A fitted model's guesses for materials that may not exist (not first-principles results).

1. Pb(111) on MgF$_{2}$(100) (rutile structure): ML-r2SCAN+rVV10 (remark: this method failed a lab check) ideal work of separation 0.21 J/m²
2. Ca(111) on Co-ended CoSi(111) (FeSi structure): ML-r2SCAN+rVV10 (remark: this method failed a lab check) ideal work of separation 2.59 J/m²